Neural-network predictions (not simulated directly)

Calculations on Sc3CuMoO8 in P21/c (at 300 K) with ML-r2SCAN+U yield an isotopically pure lattice thermal conductivity of 2.67 W/(m K).

With ML-DFT (r2SCAN), we obtain for BiHgI in No. 12 a mean lattice thermal conductivity with one isotope of each element at 300 K by the Boltzmann equation in r2SCAN of 0.64 W/(m K).

Calculations on Ca4V2InN7 in No. 64 (at 300 kelvin) with ML-DFT (r2SCAN) yield an isotopically pure lattice thermal conductivity of 2.83 W/(m K).

Calculations on Mg13Al2B6O25 in No. 156 (at 300 kelvin) with ML-DFT (r2SCAN) yield an isotopically pure lattice thermal conductivity of 13.2 W/(m K).